Machine-learning estimates, not calculations

According to ML-predicted HSE06 hybrid DFT, oxygen-site selenium paired with nitrogen at an interstitial site in o-HfO₂ in Pca2₁, No. 29 (remark: shallow levels aren't counted) has a (+2/+1) double donor level below the conduction band of 4.2 eV.
At the estimated HSE06 hybrid DFT level, beryllium at an interstitial site paired with vanadium at an interstitial site in 4H-SiC (remark: shallow levels aren't counted) shows a (+2/+1) double donor level below the conduction band of 1.81 eV.
At the ML-estimated HSE06 hybrid DFT level, substitutional silicon paired with chromium at an interstitial site in diamond-cubic Ge (remark: shallow levels aren't counted) shows a (+2/+1) double donor level below the conduction band of 0.72 eV.
At the ML-predicted HSE06 hybrid DFT level, indium-site sodium paired with indium-site tin in cubic InP in F4̄3m, No. 216 (remark: shallow levels aren't counted) shows a (0/-1) acceptor level below the conduction band of 1.2 eV.
At the ML-HSE06 hybrid DFT level, arsenic-site fluorine paired with arsenic-site tellurium in cubic BAs in F4̄3m, No. 216 (remark: shallow levels aren't counted) shows a (0/-1) acceptor level below the conduction band of 0.61 eV.
At the ML-HSE06 hybrid DFT level, boron-site silicon paired with cobalt at an interstitial site in cubic BN (remark: shallow levels aren't counted) shows a (+1/0) donor level below the conduction band of 1.87 eV.
At the ML-predicted HSE06 hybrid DFT level, zirconium-site silicon paired with zirconium-site tungsten in m-ZrO₂ (remark: shallow levels aren't counted) shows a (+1/0) donor level below the conduction band of 1.48 eV.
At the ML-HSE06 hybrid DFT level, Al on Ga's site next to interstitial Fe in β-Ga2O3 in C2/m (remark: shallow levels aren't counted) shows a (+2/+1) double donor level below the conduction band of 2.1 eV.